Task: estimate the ML-r2SCAN+U and HSE06 result for VCr2GaO6 [R3].
Answer: electronic permittivity 4.8

Q: What does ML-r2SCAN+rVV10 give for Mg3Au7Pd8 (911) [Cmmm]?
A: The work function is 4.9 eV.

Task: estimate the ML-r²SCAN result for rubidium hydrogen selenate [P21/c].
Answer: electronic permittivity 2.4

Q: What does ML-r2SCAN+rVV10 give for the Cd (10-10)/1L BiOI junction?
A: The unrelaxed work of separation is 0.3 J/m².

Q: What does ML-r2SCAN with HSE06's shift give for a-Ta2O5-Y2O3-SiO2 (29.1 mol% Y2O3 and 18.2 mol% SiO2, balance Ta2O5) (remark: a learned potential made the glass; this method failed a lab check)?
A: The predicted Tauc gap is 4.9 eV.

Task: estimate the ML-HSE06+SOC result for the Zn0.8125Mg0.1875Se/GaAs0.625P0.375 heterojunction grown on GaAs0.875Sb0.125(001) (remark: this method failed a lab check).
Answer: electron barrier from the first layer into the second 0.0 eV

Task: estimate the ML-HSE06+SOC result for Al0.1875Ga0.8125P0.6875Sb0.3125/Ge0.9375Sn0.0625 on Ge(001) (remark: this method failed a lab check).
Answer: hole barrier from the first layer into the second -0.6 eV

Task: estimate the ML-r²SCAN result for Pb2Hf3N2 (01-18) [R-3m].
Answer: surface energy 0.9 J/m2

Task: estimate the ML-r²SCAN result for Ge2Ta9S6 (10-11) [P-62m].
Answer: work function 4.1 eV

Task: estimate the ML-r2SCAN+U, with HSE06's ε∞ result for Ti11MgO20 [Cm].
Answer: static dielectric constant 23

Task: estimate the ML-DD-RSH-CAM result for a H interstitial (H_i) in ordered W0.5Mo0.5S2 [Amm2] (remark: further charges may be stable).
Answer: transition level above valence band (0/-1) 1.3 eV

Task: estimate the ML-r²SCAN result for one manganese and one cobalt atom with their lattice sites swapped in CoMn [Pm-3m] (charge: 0).
Answer: energy to exchange two nearby atoms 1.2 eV